Compound & Space group & Case & Functional & Remark & (+1/0) donor level above the valence band [eV] \\
\hline
Rb2ZnH4 & Pnma & Ba on Rb's site & ML-HSE & further charges may be stable & 4.60 \\